Machine-learning estimates, not calculations

Compound & Method & Remark & Result \\
\hline
tetragonal K2MgH4(001)/cubic AlP(100) & ML-predicted r²SCAN+rVV10 & - & ideal work of separation (W_sep) 1 J m⁻² \\
tetragonal Y2BiO2(001)/β-Co(111) & ML-predicted r²SCAN+rVV10 & - & ideal work of separation (W_sep) 2.73 J m⁻² \\
monoclinic Pb2O3(100)/cubic AlAs(110) & ML-predicted r²SCAN+rVV10 & - & ideal work of separation (W_sep) 1.61 J m⁻² \\
cubic CaF2(110)/orthorhombic BaB2Se6(001) & ML-predicted r²SCAN+rVV10 & - & ideal work of separation (W_sep) 0.44 J m⁻² \\
L12 Ni3Si(110)/hexagonal Pt2Si3(0001) & ML-predicted r²SCAN+rVV10 & - & ideal work of separation (W_sep) 4.47 J m⁻² \\
Fm-3m HfN(100) on Pnnm Zr2Se(010) & ML-predicted r²SCAN+rVV10 & - & ideal work of separation (W_sep) 2.1 J m⁻² \\
P63/mmc Re(10-10) on Cmcm HfSi2(001) & ML-predicted r²SCAN+rVV10 & - & ideal work of separation (W_sep) 3.96 J m⁻² \\
Fm-3m CoO(100) on Ibam Na3AgO2(110) & ML-predicted r²SCAN+rVV10 & - & ideal work of separation (W_sep) 1.13 J m⁻² \\
cubic BaS(100)/cubic PbTe(100) & ML-predicted r²SCAN+rVV10 & - & ideal work of separation (W_sep) 0.71 J m⁻² \\
cubic RuAl(111)/face-centered cubic Pd(100) & ML-predicted r²SCAN+rVV10 & - & ideal work of separation (W_sep) 4.44 J m⁻² \\
Zn(0001) deposited on pseudobrookite-type Ta3N5(110) & ML-predicted r²SCAN+rVV10 & this method failed its lab check & separation work 0.88 J m⁻² \\
monoclinic ZrS3(001)/rhombohedral InSe(0001) & ML-predicted r²SCAN+rVV10 & - & ideal work of separation (W_sep) 0.28 J m⁻² \\
cubic FeCo(110)/face-centered cubic Au(111) & ML-predicted r²SCAN+rVV10 & - & ideal work of separation (W_sep) 3.32 J m⁻² \\
hexagonal MoP(10-11)/orthorhombic YSi(010) & ML-predicted r²SCAN+rVV10 & - & ideal work of separation (W_sep) 3.08 J m⁻² \\
tetragonal SnO2(100)/tetragonal FeF2(001) & ML-predicted r²SCAN+rVV10 & - & ideal work of separation (W_sep) 1.26 J m⁻² \\
V(110) on MgWO4(010) (wolframite structure) & ML-predicted r²SCAN+rVV10 & this method failed a lab check: a work of adhesion's change between two substrates & separation work 2.44 J m⁻² \\